formula; space group; case; functional; vacuum work function [eV]
O3Pd2(10-11) slab; R-3, no. 148; -; ML-LDA; 6.22
La6Ge2C(001) slab; P21/c, no. 14; -; ML-r²SCAN; 2.51
Pd3Fe2Zn4Ti9(210) slab; Pmn21, no. 31; -; ML-PBEsol; 4.12
Ta3P4; Immm; (112) surface; ML-r²SCAN; 4.52